Machine-learning estimates, not calculations

Q: What does estimated r2SCAN give for diffusing Ta interstitials with charge +5 in rutile TiO2?
A: The kinetic barrier to long-range diffusion is 1.32 eV.

Q: What does surrogate HSE06 give for vacancy-assisted Sn on C sites (with V_C), q = 0 in 4H-SiC?
A: The activation energy for migration is 5.92 eV.

Task: estimate the ML-predicted r2SCAN result for As_In–V_In pair carrying total charge -1 in In2O3 in Ia-3 (bixbyite).
Answer: hopping barrier for long-range diffusion 2.61 eV

Q: What does ML-estimated r2SCAN give for interstitial Sb diffusion in CaF2 in Fm-3m (fluorite-type, charge +1)?
A: The migration barrier is 1.21 eV.

Q: What does surrogate r2SCAN give for the +1 state of P on Ge moving with a neighbouring V_Ge in Ge in Fd-3m (diamond-cubic)?
A: The migration barrier is 1.46 eV.

Q: What does ML-predicted r2SCAN give for Ag_Ni with a neighbouring V_Ni in fluorite-type NiSi2?
A: The hopping barrier for long-range diffusion is 3.57 eV.

Q: What does ML-estimated HSE06 give for B atom at an interstitial site [+3] in YF3 (orthorhombic)?
A: The migration enthalpy is 1.07 eV.

Q: What does surrogate HSE06 give for Au in interstitial configuration carrying total charge +1 in Hf0.5Zr0.5O2 in hafnia's polar orthorhombic form, with Hf and Zr in alternate (001) planes?
A: The migration enthalpy is 1.29 eV.

Task: estimate the estimated HSE06 result for mobile interstitial Ru carrying total charge +1 in ZnSe in F-43m (zinc-blende).
Answer: kinetic barrier to long-range diffusion 0.6 eV

Task: estimate the ML-r2SCAN result for Pd atom at an interstitial site in charge state +2 in Ga2O3 in C2/m (β-phase).
Answer: diffusion barrier 0.83 eV

Q: What does ML-r2SCAN give for interstitial Zr atoms carrying total charge +4 in CdTe (zinc-blende)?
A: The hopping barrier for long-range diffusion is 1.45 eV.

Task: estimate the estimated r2SCAN result for Te migration by the vacancy mechanism in HfO2 in Pca21 (polar orthorhombic, on O's site, paired with a vacancy of O, charge 0).
Answer: migration barrier 3.02 eV

Task: estimate the ML-predicted r2SCAN result for the Hf interstitial [+2] in BeO in P63mc (wurtzite).
Answer: migration energy 1.7 eV